ML estimates for known or invented materials

| Formula | Space group | Functional | Interband ε2 (1.25 eV) |
|---|---|---|---|
| BiMgSe2 | C2/m | ML-r2SCAN+rVV10 | 2.33 |
| Ca2Mg2Zn15 | R-3m | ML-DFT-r2SCAN | 36.1 |
| PdPtAgZn | P4mm | ML-DFT-r2SCAN | 17.6 |
| YPd8 | I4/mmm | ML-DFT-r2SCAN | 29.3 |
| La4MgZn2Ga | P3m1 | ML-DFT-r2SCAN | 36.8 |
| Hf2ZrC2 | R-3m | ML-DFT-r2SCAN | 17.5 |
| La3Cu | Pnma | ML-DFT-r2SCAN | 44.4 |
| Ca6Pt2Pb9Au4 | C2/m | ML-DFT-r2SCAN | 29.6 |
| YCu2Ag | R-3m | ML-DFT-r2SCAN | 20.2 |
| Sc4Ti2Zn6CrPt2 | Pmma | ML-DFT-r2SCAN | 30.8 |
| Sr3Pt2Sb4 | C2/m | ML-DFT-r2SCAN | 16.6 |
| ordered W2Ga0.5Al0.5 | C2/m | ML-DFT-r2SCAN | 24.2 |